RbK2TlCl6 (space group R3) / ML-r²SCAN+rVV10 shifted to the HSE06 gap / ideal solar cell efficiency η (thickness L = 0.5 μm, direct absorption) 0 %
SrAl4O7 (space group Pnma) / ML-r²SCAN shifted to the HSE06 gap / ideal solar cell efficiency η (thickness L = 0.5 μm, direct absorption) 0 %
Cs6K3RbNa2P4 (space group R3) / ML-r²SCAN+rVV10 shifted to the HSE06 gap / ideal solar cell efficiency η (thickness L = 0.5 μm, direct absorption) 24 %
Sr3CaTi4O12 (space group Pm) / ML-r²SCAN shifted to the HSE06 gap / ideal solar cell efficiency η (thickness L = 0.5 μm, direct absorption) 0 %
cubic Al<sub>5</sub>Sm<sub>3</sub>O<sub>12</sub> (space group Ia-3d) / ML-r²SCAN shifted to the HSE06 gap / ideal solar cell efficiency η (thickness L = 0.5 μm, direct absorption) 0 %
monoclinic S<sub>13</sub>H<sub>15</sub>BrF<sub>4</sub>N<sub>2</sub> (space group Cm) / ML-r²SCAN+rVV10 shifted to the HSE06 gap / ideal solar cell efficiency η (thickness L = 0.5 μm, direct absorption) 0 %
monoclinic C<sub>7</sub>H<sub>7</sub>IN<sub>2</sub>O (space group C2/c) / ML-r²SCAN+rVV10 shifted to the HSE06 gap / ideal solar cell efficiency η (thickness L = 0.5 μm, direct absorption) 0 %
monoclinic HoCdH<sub>4</sub>Br (space group C2/m) / ML-r²SCAN shifted to the HSE06 gap / ideal solar cell efficiency η (thickness L = 0.5 μm, direct absorption) 0 %
triclinic B<sub>11</sub>H<sub>8</sub>IN<sub>3</sub>O<sub>2</sub> (space group P-1) / ML-r²SCAN+rVV10 shifted to the HSE06 gap / ideal solar cell efficiency η (thickness L = 0.5 μm, direct absorption) 0 %
triclinic C<sub>14</sub>H<sub>26</sub>CuO<sub>20</sub>Cd<sub>2</sub> (space group P-1) / ML-r²SCAN+rVV10 shifted to the HSE06 gap / ideal solar cell efficiency η (thickness L = 0.5 μm, direct absorption) 0 %
monoclinic Fe<sub>2</sub>KO<sub>3</sub> (space group P2<sub>1</sub>/m) / ML-r²SCAN+U shifted to the HSE06 gap / ideal solar cell efficiency η (thickness L = 0.5 μm, direct absorption) 8 %
monoclinic K<sub>2</sub>RbCsBr<sub>4</sub> (space group P2/m) / ML-r²SCAN+rVV10 shifted to the HSE06 gap / ideal solar cell efficiency η (thickness L = 0.5 μm, direct absorption) 0 %
monoclinic InNaS<sub>5</sub> (space group Cm) / ML-r²SCAN+rVV10 shifted to the HSE06 gap / ideal solar cell efficiency η (thickness L = 0.5 μm, direct absorption) 9 %
Fr2NaSc3F12 (space group R-3m) / ML-r²SCAN shifted to the HSE06 gap / ideal solar cell efficiency η (thickness L = 0.5 μm, direct absorption) 0 %
rhombohedral Sc<sub>3</sub>RbCs<sub>2</sub>F<sub>12</sub> (space group R-3m) / ML-r²SCAN shifted to the HSE06 gap / ideal solar cell efficiency η (thickness L = 0.5 μm, direct absorption) 0 %
C14H26AgO20S2 (space group P-1) / ML-r²SCAN+rVV10 shifted to the HSE06 gap / ideal solar cell efficiency η (thickness L = 0.5 μm, direct absorption) 1 %
Tl4Mg3MnF12 (space group Im-3m) / ML-r²SCAN+U shifted to the HSE06 gap / ideal solar cell efficiency η (thickness L = 0.5 μm, direct absorption) 0 %
orthorhombic CaCs<sub>2</sub>IBr<sub>3</sub> (space group Immm) / ML-r²SCAN+rVV10 shifted to the HSE06 gap / ideal solar cell efficiency η (thickness L = 0.5 μm, direct absorption) 0 %
RbV(CO3)F (space group P-62m) / ML-r²SCAN shifted to the HSE06 gap / ideal solar cell efficiency η (thickness L = 0.5 μm, direct absorption) 1 %
monoclinic Ge<sub>8</sub>H<sub>8</sub>OSe (space group P2<sub>1</sub>/c) / ML-r²SCAN+rVV10 shifted to the HSE06 gap / ideal solar cell efficiency η (thickness L = 0.5 μm, direct absorption) 16 %
orthorhombic Ga<sub>2</sub>Sr<sub>3</sub>P<sub>4</sub> (space group Pnnm) / ML-r²SCAN+rVV10 shifted to the HSE06 gap / ideal solar cell efficiency η (thickness L = 0.5 μm, direct absorption) 24 %
monoclinic Pb<sub>2</sub>AlYO<sub>7</sub> (space group P2<sub>1</sub>/c) / ML-r²SCAN shifted to the HSE06 gap / ideal solar cell efficiency η (thickness L = 0.5 μm, direct absorption) 11 %
BiCrO3 (space group P21/c) / ML-r²SCAN+U shifted to the HSE06 gap / ideal solar cell efficiency η (thickness L = 0.5 μm, direct absorption) 2 %
K6SbO5Cl (space group F-43m) / ML-r²SCAN+rVV10 shifted to the HSE06 gap / ideal solar cell efficiency η (thickness L = 0.5 μm, direct absorption) 6 %
monoclinic K<sub>2</sub>GeUTe<sub>4</sub> (space group P2/m) / ML-r²SCAN+rVV10 shifted to the HSE06 gap / ideal solar cell efficiency η (thickness L = 0.5 μm, direct absorption) 21 %
monoclinic AsOBr<sub>2</sub> (space group C2) / ML-r²SCAN+rVV10 shifted to the HSE06 gap / ideal solar cell efficiency η (thickness L = 0.5 μm, direct absorption) 1 %
BaMgSbCl (space group R3c) / ML-r²SCAN+rVV10 shifted to the HSE06 gap / ideal solar cell efficiency η (thickness L = 0.5 μm, direct absorption) 12 %
triclinic CrAmH<sub>4</sub>O<sub>12</sub> (space group P1) / ML-r²SCAN+U shifted to the HSE06 gap / ideal solar cell efficiency η (thickness L = 0.5 μm, direct absorption) 5 %
triclinic B<sub>7</sub>H<sub>10</sub>Cl<sub>2</sub>O<sub>2</sub> (space group P-1) / ML-r²SCAN+rVV10 shifted to the HSE06 gap / ideal solar cell efficiency η (thickness L = 0.5 μm, direct absorption) 0 %
monoclinic C<sub>10</sub>H<sub>12</sub>IN<sub>5</sub>O<sub>3</sub> (space group P2<sub>1</sub>) / ML-r²SCAN+rVV10 shifted to the HSE06 gap / ideal solar cell efficiency η (thickness L = 0.5 μm, direct absorption) 0 %
monoclinic PaTlSiO<sub>5</sub> (space group C2/c) / ML-r²SCAN shifted to the HSE06 gap / ideal solar cell efficiency η (thickness L = 0.5 μm, direct absorption) 0 %
orthorhombic Ga<sub>3</sub>V<sub>2</sub>Ti<sub>3</sub>O<sub>12</sub> (space group Pmmn) / ML-r²SCAN+U shifted to the HSE06 gap / ideal solar cell efficiency η (thickness L = 0.5 μm, direct absorption) 26 %